Y₁₈Mg₃Zr₄Ir₈ [Imm2, #44] was studied in ML-r2SCAN, where its interband imaginary permittivity ε″ at 1.25 eV equals 28.1.
YRu₂Sn₂B [I4/mmm, #139] was studied in ML-r2SCAN, where its interband imaginary permittivity ε″ at 1.25 eV equals 16.8.
Ca2Ru2C3 [P21/c] was studied in ML-r2SCAN, where its interband imaginary permittivity ε″ at 1.25 eV equals 14.7.
Within ML-r2SCAN, ScPd [I4₁/amd, #141] is found to have an interband imaginary permittivity ε″ at 1.25 eV of 16.6.
Within ML-r2SCAN, Mo₂PW₃O₃ [R3̄, #148] is found to have an interband imaginary permittivity ε″ at 1.25 eV of 12.7.
BaMgFe₂Mn [Imm2, #44] was studied in ML-r2SCAN, where its interband imaginary permittivity ε″ at 1.25 eV equals 24.7.
Within ML-r2SCAN+rVV10, ZrTaIn8Au6 [Cmcm] is found to have an interband imaginary permittivity ε″ at 1.25 eV of 43.5.
Within ML-r2SCAN, La₂Mn₅Ga₆Fe₅Ir₂ [Ibam, #72] is found to have an interband imaginary permittivity ε″ at 1.25 eV of 32.2.
Y4SbS3 [P-1] was studied in ML-r2SCAN, where its interband imaginary permittivity ε″ at 1.25 eV equals 9.6.
Within ML-r2SCAN, SrCu₂Al [R3̄m, #166] is found to have an interband imaginary permittivity ε″ at 1.25 eV of 12.0.
Within ML-r2SCAN, Sc₄Cr₇Ru₇Pt₁₀ [P3̄, #147] is found to have an interband imaginary permittivity ε″ at 1.25 eV of 45.6.
Hf₃Ru₂Au [P4/mmm, #123] was studied in ML-r2SCAN, where its interband imaginary permittivity ε″ at 1.25 eV equals 26.0.
Within ML-r2SCAN, SrPdAgIn₂ [I4̄m2, #119] is found to have an interband imaginary permittivity ε″ at 1.25 eV of 19.0.
Within ML-r2SCAN, Y4PtAsSe2 [P2/m] is found to have an interband imaginary permittivity ε″ at 1.25 eV of 7.3.
CaGa₄Co [P6/mmm, #191] was studied in ML-r2SCAN, where its interband imaginary permittivity ε″ at 1.25 eV equals 29.2.
Mn2RhMg [Pmm2] was studied in ML-r2SCAN, where its interband imaginary permittivity ε″ at 1.25 eV equals 29.4.